# Output of a DFT surrogate for possibly hypothetical materials

perovskite sodium magnesium trifluoride in Pnma, no. 62, at 300 K by ML-r2SCAN+U → k$_L$ (no isotope scattering) 3.6 W/m-K
SiGe$_2$MoPtO$_8$ in P$\bar{1}$, no. 2 by ML-r²SCAN → incompressibility 92 GPa
cubic CoCr$_2$O$_4$(110)/hexagonal MoSe$_2$(0001) interface, fit 2 by ML-r2SCAN+rVV10 (remark: this method failed a lab check) → work of separation (WoS) 0.37 J/m2
TlCrIrO6 in P312 by ML-r2SCAN+U → predicted bandgap energy 0.00 eV
gallium(III) iodide in Cccm, no. 66 by ML-r2SCAN and r2SCAN+rVV10 → static dielectric constant ε$_0$ 5.88
GaN in P63mc, N vacancy by ML-PBE0 (remark: further charges may be stable) → (0/−1) CTL above the VBM 3.39 eV
K3Er2BiS6 in C2/m, (001) surface by ML-r²SCAN → γ$_{surf}$ 0.51 J/m2
Sr$_3$BaLi$_2$ (20$\bar{2}$1) surface in P6/mmm, no. 191 by ML-PBEsol → γ$_{surf}$ 0.37 J/m2
InP/Hg$_{0.25}$Cd$_{0.75}$S$_{0.4375}$Se$_{0.5625}$, strained to In$_{0.375}$Al$_{0.625}$As (001) by ML-HSE06+SOC (remark: this method failed a lab check) → conduction-band offset (second layer minus the first layer) -0.61 eV
PbSnO$_3$/SrZr$_x$Hf$_{1-x}$O$_3$ (x = 0.75), strained to KTa$_{0.25}$Nb$_{0.75}$O$_3$ (001) by an ML model of a dielectric-dependent hybrid+SOC (remark: this method failed a lab check) → conduction-band offset (second layer minus the first layer) 1.93 eV
SnSc$_2$ZnN$_4$ in Pmn2$_1$, no. 31 by ML-r2SCAN+rVV10 → predicted bandgap energy 2.13 eV
CaGeF$_6$ in R$\bar{3}$, no. 148 by ML-HSE06 → predicted bandgap energy 9.08 eV